Crystal	Space group	Functional	Mean linear thermal expansion at 300 K by r2SCAN [10⁻⁶/K]
Ga₂Ta₄C	P3̄m1, #164	ML-r2SCAN, quasi-harmonic to first order	6.7